Approximate values: calculated results with some random noise added.

Note on a Mg–N defect pair (Mg_{Ga}–N_{P}) in gallium phosphide (GaP): binding energy (neutral pair from neutral constituents, positive = bound) with approximate HSE06 is 0.8 eV.
In the case of the Ge/Hg0.375Zn0.625S0.9375Te0.0625 heterojunction grown on AlAs(110) (remark: this method failed a lab check: barrier for electrons), the barrier height for electrons going from Ge to Hg0.375Zn0.625S0.9375Te0.0625 from approximate HSE06 + spin-orbit coupling is -0.4 eV.
With the approximate r2SCAN (VASP, relaxed) functional, the change in electron Schottky barrier height for substitutional Sb on Si site 1 (4 Si neighbors) in layer 2 of the a-Ti0.50(Si,Ge)0.50/Si0.5Ge0.5 contact (sample 3) works out to -0.19 eV.
For the barrier height for holes going from SnSe2 to BiITe for a BiITe/SnSe2 van der Waals heterostructure (remark: this method failed a lab check: barrier for holes), the approximate r2SCAN+rVV10 with HSE06 band edges value is about -0.7 eV.
The approximate r2SCAN result for the free energy of grain boundary segregation of La-doped W at 850 K is -2.70 eV.
The predicted segregation energy E_seg from the GaAs interior for interfacial Ge occupying Al or Ga lattice sites in the Al0.25Ga0.75As/GaAs(001) heterostructure (1.56×10¹⁴ cm⁻²), using approximate HSE06, is about -0.1 eV.
The unrelaxed work of adhesion obtained with approximate r2SCAN+rVV10 for monolayer ZrSe2 on Bi(01-12) is 0.9 J m-2.
For a system consisting of a Mo0.5W0.5Te2/PtSeTe van der Waals heterostructure, the approximate r2SCAN+rVV10 with HSE06 band edges barrier height for electrons going from PtSeTe to Mo0.5W0.5Te2 is about -0.14 eV.
Method: approximate HSE06; property: (+2/+1) CTL above the VBM; structure: an O–vacancy defect pair (O_{F}–V_{F}) in cubic calcium fluoride (remark: the host may rearrange around O_F–v_F(+2)); value: 1.1 eV.
Approximate r2SCAN (VASP, relaxed) puts the change in electron Schottky barrier height for a-Ni0.50Si0.50/Si interface model 3 with P_Si in plane 2 (site 1, 4 Si in the first shell) at -0.53 eV.
For a system consisting of P_Si at the a-Ti0.33(Si,Ge)0.67/Si0.5Ge0.5 contact (sample 2, plane 5, site 1, neighbours: 2 Ge, 2 Si), the approximate HSE06 + spin-orbit coupling change in electron Schottky barrier height is about -1.2 eV.
